Estimates for ideal, clean interfaces

Compound	Method	Remark	Result
I-42d CuGaS2(101) on F-43m SiGe(110)	ML-r2SCAN+rVV10	-	ideal work of separation (W_sep) 1.3 J/m2
Cu2WS4(001)/InF3(10-14) interface	ML-r2SCAN+rVV10	-	ideal work of separation (W_sep) 0.4 J/m2
ZnSnF6(01-12)/V2Se9(110) interface	ML-r2SCAN+rVV10	-	ideal work of separation (W_sep) 0.2 J/m2
Hf(10-11)/Ti3Al(0001) interface	ML-r2SCAN+rVV10	-	ideal work of separation (W_sep) 3.8 J/m2
FeAs2(001)/Cu2MgSiSe4(010) interface	ML-r2SCAN+rVV10	-	ideal work of separation (W_sep) 0.8 J/m2
Rb2HgO2(001)/RuS2(100) interface	ML-r2SCAN+rVV10	-	ideal work of separation (W_sep) 0.3 J/m2
NbSe2(0001)/Cs(100) interface	ML-r2SCAN+rVV10	-	ideal work of separation (W_sep) 1.2 J/m2
LaH2(111)/Pt2Si(101) interface	ML-r2SCAN+rVV10	-	ideal work of separation (W_sep) 3.2 J/m2
tetragonal MoO2(100)/Pt3Ge(101) interface	ML-r2SCAN+rVV10	-	ideal work of separation (W_sep) 1.5 J/m2
HoRh(111)/ZrRh3(111) interface	ML-r2SCAN+rVV10	-	ideal work of separation (W_sep) 3.6 J/m2
Pmc21 ScAlN2(100) [wurtzite (11-20)] on I41/amd ScVO4(110)	ML-r2SCAN+rVV10	-	ideal work of separation (W_sep) 1.4 J/m2
Al3Sc(111) deposited on V-terminated 211 MAX-type V2AlC(0001)	ML-r2SCAN+rVV10	this method has passed no lab check, and failed one on pairs that react	separation work 3.9 J/m2
ScNi2(100)/Ba2ZrS4(101) interface	ML-r2SCAN+rVV10	this method failed a lab check: work of separation	ideal work of separation (W_sep) 1.5 J/m2
BaSnO3(100)/ThO2(111) interface	ML-r2SCAN+rVV10	-	ideal work of separation (W_sep) 1.1 J/m2
Ti3InN(111)/V3Ge(111) interface	ML-r2SCAN+rVV10	-	ideal work of separation (W_sep) 3.8 J/m2
P63/mmc Pt2Si3(0001) on P63/mmc Sm(0001)	ML-r2SCAN+rVV10	-	ideal work of separation (W_sep) 3.5 J/m2
Im-3m Cs(111) on P4/mmm PdHg(101)	ML-r2SCAN+rVV10	-	ideal work of separation (W_sep) 1 J/m2
Cr(110) deposited on valentinite-type Sb2O3(100)	ML-r2SCAN+rVV10	this method failed a lab check: a work of adhesion's change between two substrates	separation work 0.9 J/m2
V3B2(100)/CaF2(110) interface	ML-r2SCAN+rVV10	this method failed a lab check: work of separation	ideal work of separation (W_sep) 1.6 J/m2
MnIr(110)/RbCl(110) interface	ML-r2SCAN+rVV10	this method failed a lab check: work of separation	ideal work of separation (W_sep) 0.5 J/m2
MgSe2(110)/BaAu2P4(001) interface	ML-r2SCAN+rVV10	-	ideal work of separation (W_sep) 1 J/m2
ScRh3(110)/KF(100) interface	ML-r2SCAN+rVV10	this method failed a lab check: work of separation	ideal work of separation (W_sep) 0.8 J/m2
CrB(010)/AgGaS2(101) interface	ML-r2SCAN+rVV10	this method failed a lab check: work of separation	ideal work of separation (W_sep) 2.4 J/m2
CuZn(110) deposited on MoN-terminated δ-MoN-type MoN(11−20)	ML-r2SCAN+rVV10	this method has passed no lab check, and failed one on pairs that react	separation work 2.6 J/m2
Pm-3m PrMg(110) on F-43m ZnSe(100)	ML-r2SCAN+rVV10	this method failed a lab check: work of separation	ideal work of separation (W_sep) 1.8 J/m2
CuAl(11-2)/NbB2(10-11) interface	ML-r2SCAN+rVV10	-	ideal work of separation (W_sep) 2.7 J/m2
MoSi2(101)/Mo2N(001) interface	ML-r2SCAN+rVV10	-	ideal work of separation (W_sep) 3.3 J/m2
HfTe5(010)/MoSi2(101) interface	ML-r2SCAN+rVV10	-	ideal work of separation (W_sep) 0.7 J/m2
Sb(01-15)/YZn(111) interface	ML-r2SCAN+rVV10	-	ideal work of separation (W_sep) 2.5 J/m2
MoSe2(0001)/RbLuS2(0001) interface	ML-r2SCAN+rVV10	-	ideal work of separation (W_sep) 0.3 J/m2
La2Si2O7(001)/TaBO4(110) interface	ML-r2SCAN+rVV10	-	ideal work of separation (W_sep) 1.5 J/m2
P63/mmc Ru(0001) on R-3m KDyS2(10-14)	ML-r2SCAN+rVV10	this method failed a lab check: work of separation	ideal work of separation (W_sep) 1.6 J/m2